Approximate values: calculated results with some random noise added.

Evaluating the association energy for neutral pair from neutral constituents (> 0 is attractive) for the Mo_W–N_Se center in 2H-WSe2 with approximate DFT-HSE06 gives 0.48 eV.
For the association energy for neutral pair from neutral constituents (> 0 is attractive) of the Zr_Si–H_i center in alpha-quartz SiO2 (P3221, No. 154), approximate DFT-HSE06 yields about 0.2 eV.
For reference, the approximate DFT-HSE06 association energy for neutral pair from neutral constituents (> 0 is attractive) for substitutional S on the C site next to substitutional vanadium on the Si site in 4H-SiC (P63mc, No. 186) is 2.09 eV.
The approximate DFT-HSE06 functional places the association energy for neutral pair from neutral constituents (> 0 is attractive) for the Cu_Zn–S_O center in B4 ZnO (remark: Cu_Zn–S_O can rearrange into a lower defect) at about 0.27 eV.
Note that the approximate DFT-HSE06 association energy for neutral pair from neutral constituents (> 0 is attractive) for the Ti_Al–Y_Al center in α-Al2O3 is 0.14 eV.
Evaluating the association energy for neutral pair from neutral constituents (> 0 is attractive) for the Hf_In–Li_Zn center in ZnGaInO4 (P2/m, No. 10, ordered alloy phase) with approximate DFT-HSE06 gives about 3.3 eV.
Using approximate DFT-HSE06, we find that the association energy for neutral pair from neutral constituents (> 0 is attractive) for the O_Se–Ta_W center in 2H-WSe2 is about 0.5 eV.
As for Sb on Si's site next to interstitial N in diamond cubic Si (Fd-3m), the association energy for neutral pair from neutral constituents (> 0 is attractive) with approximate DFT-HSE06 comes out at about 0.57 eV.
If you need the association energy for neutral pair from neutral constituents (> 0 is attractive) for the Si_In–V_P center in zincblende InP (F-43m, No. 216), approximate DFT-HSE06 gives 0.57 eV.
For the N_C–V_C center in cubic diamond (C), the association energy for neutral pair from neutral constituents (> 0 is attractive) expected from approximate DFT-HSE06 is about 4.63 eV.
In the approximate DFT-HSE06 description of As on N's site next to Be on Ga's site in wurtzite GaN (P63mc) (remark: As_N–Be_Ga can rearrange into a lower defect), the association energy for neutral pair from neutral constituents (> 0 is attractive) is about 1.61 eV.
Approximate DFT-HSE06 predicts the association energy for neutral pair from neutral constituents (> 0 is attractive) for the Al_Zr–Sr_Zr center in baddeleyite (ZrO2) (remark: the host may rearrange around Al_Zr–Sr_Zr(0); the host may rearrange around Sr_Zr(0)) to be about 1.4 eV.
Within the approximate DFT-HSE06 approximation, the association energy for neutral pair from neutral constituents (> 0 is attractive) for the Ca_Ga–Li_Ga center in beta-Ga2O3 takes the value about 1.5 eV.
In approximate DFT-HSE06, the association energy for neutral pair from neutral constituents (> 0 is attractive) associated with the P_Ge–F_i center in zincblende Si0.5Ge0.5 (ordered alloy phase) (remark: F_i can rearrange into a lower defect) is about 1.8 eV.
